A fitted model's guesses.

At the ML-DFT-r2SCAN level, the (010) surface of beryllium tungsten nitride BeWN2 [Pnnm, No. 58] shows a valence band maximum below the vacuum level of 3.16 eV.
At the ML-DFT-r2SCAN level, In1 Li1 S4 Si1 [Pna21, No. 33] shows a m_h* of 1.90 mₑ.
At the ML-DFT-r2SCAN level, a single titanium impurity atom in 3C-Ag shows a solution energy E_sol (elemental solute reference) of 0.60 eV.
At the ML-DFT-HSE06 level, amorphous SiAlTiON (23 at.% Si, 13.9 at.% Al, 2.8 at.% Ti, 36.2 at.% O and 24.1 at.% N) (remark: a learned potential made the glass) shows a predicted energy gap including band tails of 3.28 eV.